Surrogate-model predictions

Calculations on Cmcm HfSi2(010) on Im-3m Li(111) with surrogate r2SCAN+rVV10 yield a work of separation of 2.41 J/m².